{"compound": "ferroelectric orthorhombic hafnia", "system": "La incorporated on the Hf sublattice, in the growth that favours it most", "method": "ML-r2SCAN with HSE06 band edges", "remark": "further charges may be stable", "defect formation energy at the valence band maximum (q = -1) [eV]": 3.81}
{"compound": "Mg14Ga37FeSn", "space_group": "P4/mmm", "method": "ML-r²SCAN", "reflectivity (450 nm) [%]": 81.6}